ML-r2SCAN predicts that In3YO3 in P3, no. 143 has a B0 of 45.6 GPa.
ML-r2SCAN+rVV10 predicts that the ML PdS2/RhTe2 interface has an energy per unit area to separate the interface into unrelaxed slabs of 0.32 J/m².
ML-r2SCAN predicts that crystalline MoVN2 on amorphous HfO2 (remark: a learned potential made the glass) has a work per unit area to separate the interface without relaxation of 1.96 J/m².
ML-RPBE predicts that RhNi5Fe6(132) surface in Cmmm, no. 65 has a RPBE-calculated adsorption energy E_ads for OH of -0.45 eV.
ML-r2SCAN with hybrid band edges predicts that amorphous Hf0.8Mg0.2O1.8 on monolayer MoTe2 (remark: a learned potential made the glass; this method failed a lab check) has a conduction-band offset (Hf0.8Mg0.2O1.8 minus MoTe2) of 2.09 eV.
ML-r2SCAN+rVV10 gives Al2O3-La2O3-SiO2 glass (31.9 mol% SiO2 and 19.3 mol% La2O3, balance Al2O3) (remark: a learned potential made the glass) a gravimetric density of 3.89 g/cm3.
ML-PBEsol predicts that AlSc3C2 in P63/mmc, no. 194 has a predicted band-gap energy of 0.00 eV.
ML-r2SCAN+rVV10 gives amorphous Ge76Ti24 oxide (remark: a learned potential made the glass) a gravimetric density of 3.64 g/cm3.